Neural-network predictions (not simulated directly)

Fd-3m La2Zr2O7(110) on Ibam Ba2ZnSb2(010) | ML-r2SCAN+rVV10 with HSE06 band edges | VBO (La2Zr2O7 relative to Ba2ZnSb2) -3.9 eV
AgCeRb2Br6 in Fm-3m, no. 225 | ML-r2SCAN+U | E_form -1.8 eV/atom
V2Si8Ni15Pt15 (100) in P4/mmm, no. 123 | ML-r2SCAN meta-GGA | work function 4.8 eV
TiBa2SiP4 in I-42d, no. 122, nitrogen incorporated on the phosphorus sublattice (N_P), in the growth that favours it most | ML-r2SCAN with HSE06 band edges (remark: further charges may be stable) | ΔHf (EF = E_VBM + Eg/2) 1.6 eV
Ga2Mn in P4/mmm, no. 123, Mn–Ga antisite pair, charge: 0 | ML-r2SCAN meta-GGA | E_f (close antisite pair) 1.7 eV
Ir6Ge (01-12) in R-3m, no. 166 | ML-r2SCAN meta-GGA | surface energy 2.2 J/m2
Ti2Ga2O7 in P21/c, no. 14 | ML-HSE06 with spin-orbit coupling where it matters, over all directions | average electron effective mass 4 mₑ
ZrMn3S5 in P1, no. 1 | ML-r2SCAN+rVV10 | G 29 GPa